All values below are estimates from a machine-learned model of what the named method would give, not calculations or measurements. Some random noise has been added.

We report the surrogate HSE06 binding energy of the added interstitial for the defect in diamond-cubic germanium (Fd-3m) made by adding an extra carbon atom between lattice sites to a vacancy whose nearest neighbours include two Ga (remark: all defects neutral) as 5.0 eV.
Within surrogate HSE06, the binding energy of the added interstitial for a single oxygen interstitial added to a vacancy whose nearest neighbours include two Bi in diamond cubic Si (Fd-3m) (remark: all defects neutral) comes to 2.41 eV.
Q: What is the surrogate HSE06 complex binding energy for neutral defects (energy cost of separating the pair) for Mo on Si's site next to interstitial Na in diamond cubic Si (Fd-3m)? A: about 1.60 eV.
The surrogate HSE06 value of the binding energy of the complex for neutral pair from neutral constituents (positive if bound) for the sodium–ruthenium complex (Naᵢ–Ruᵢ) in diamond cubic Si is 0.59 eV.
According to surrogate HSE06, the incremental interstitial binding energy for an interstitial vanadium atom attached to a vacancy with one Mg on neighbouring lattice sites in germanium (remark: all defects neutral) equals 2.67 eV.
For the Pt_i defect bound to a cluster of two B substituted next to a vacancy in diamond cubic Si (Fd-3m), the surrogate HSE06 trap binding energy (last interstitial only, all species neutral, positive if trapped) is 4.2 eV.
If surrogate HSE06 is used for Ru on Ge's site next to interstitial Li in zinc-blende SiGe (F-43m, an ordered alloy), the resulting association energy for neutral defects (positive = bound) is 1.19 eV.
